Rough figures, taken from calculations and perturbed at random

approximate HSE06 gives Mg on Hf's site next to Sr on Hf's site in monoclinic HfO2 (remark: the host may rearrange around Mg_Hf–Sr_Hf(-2); Mg_Hf–Sr_Hf(-4) may not be converged) a transition level for -2/-4 relative to the VBM of 2.29 eV. approximate HSE06 gives P on Ge's site next to Y on Ge's site in hexagonal GeO2 (remark: the host may rearrange around P_Ge–Y_Ge(+2)) a +2/+1 thermodynamic level (from VBM) of 0.11 eV. approximate HSE06 predicts that a complex of B replacing a Si atom and Si on the N site in beta-Si3N4 in P63/m (remark: B_Si–Si_N can rearrange into a lower defect) has a +2/+1 level relative to the VBM of 1.3 eV.